Formula, Symmetry, Method, Formation energy from the elements [eV per atom]
KNaCa2Fe8As8, "P2/m, monoclinic", ML-r2SCAN, -0.47